According to ML-DFT (r2SCAN), SnAl in contact with a-ZrO₂ (remark: a learned potential made the glass; this method failed a lab check) has an effective work function of 3.74 eV.